# Output of a DFT surrogate for known or invented materials (not calculations)

With ML-r2SCAN+rVV10, we obtain for monoclinic TlRuSe$_2$ [C2/c] an estimated VBM–CBM gap of 0.00 eV. With ML-r²SCAN, we obtain for rhombohedral Cu$_6$Ga$_3$Sn [R32] an estimated VBM–CBM gap of 0.00 eV. Calculations on C16H12CdO5 [P2/c] with ML-r2SCAN+rVV10 yield an estimated VBM–CBM gap of 2.87 eV. With ML-r²SCAN, we obtain for rhombohedral Sc$_4$BaAu$_3$ [R$\bar{3}$m] an estimated VBM–CBM gap of 0.00 eV. Calculations on orthorhombic Ti$_2$Tc$_3$Ge$_4$ [Pnma] with ML-r²SCAN yield an estimated VBM–CBM gap of 0.00 eV. With ML-r²SCAN, we obtain for triclinic Ca$_3$Ga$_9$FeB$_2$Ru$_6$ [P1] an estimated VBM–CBM gap of 0.00 eV. Calculations on monoclinic TaNi$_2$GeAsP [P2$_1$/m] with ML-r²SCAN yield an estimated VBM–CBM gap of 0.00 eV. With ML-r²SCAN, we obtain for Na2MgCdF6 [P21/c] an estimated VBM–CBM gap of 5.66 eV. Calculations on PrFe2B2C [I4/mmm] with ML-r²SCAN (remark: 4f levels left out) yield an estimated VBM–CBM gap of 0.00 eV. Calculations on LiMg2ScF8 [P2/c] with ML-r²SCAN yield an estimated VBM–CBM gap of 7.23 eV. Calculations on monoclinic Ba$_4$Ag$_2$Au [C2/m] with ML-r²SCAN yield an estimated VBM–CBM gap of 0.00 eV. Calculations on rhombohedral Ba$_3$Ni$_7$Ga$_2$ [R$\bar{3}$m] with ML-r²SCAN yield an estimated VBM–CBM gap of 0.00 eV.